1. Ba2CF2O3 in No. 60: ML-r²SCAN static dielectric constant 8.8
2. Lu2Se4Zn in No. 186: ML-r²SCAN and r²SCAN+rVV10 static dielectric constant 13.3
3. AgCrS2 in No. 166: ML-r²SCAN+U and HSE06 static dielectric constant 10.0
4. KAl2Ga3Hg4Te12 in Cmm2: ML-r²SCAN static dielectric constant 15.1
5. BaLaMgNb3O11 in P-1: ML-PBEsol+U static dielectric constant 25.0
6. Mg12Ni4O6S15V2 in No. 5: ML-r²SCAN+U and HSE06 static dielectric constant 13.6
7. Be2Ga3BO8 in R3: ML-r²SCANh static dielectric constant 7.4
8. CdGa2I6Mn3Se2 in No. 2: ML-HSEsol static dielectric constant 9.2
9. AlB2O18Sb3Sr6 in No. 225: ML-r²SCAN static dielectric constant 16.1
10. Lu2O5Sr2 in No. 11: ML-r²SCAN static dielectric constant 12.9
11. As4BeCdSi2 in No. 82: ML-r²SCAN static dielectric constant 12.3
12. AlBaH5 in No. 14: ML-r²SCAN static dielectric constant 12.1
13. BiLaO6Se in No. 163: ML-r²SCAN static dielectric constant 30.6
14. CuH6O6Sr2 in No. 14: ML-r²SCAN static dielectric constant 11.1
15. KRh2(PO4)2(OH)·4H2O in No. 32: ML-r²SCAN and r²SCAN+rVV10 static dielectric constant 6.32
16. AsAuS4 in No. 148: ML-r²SCAN static dielectric constant 8.0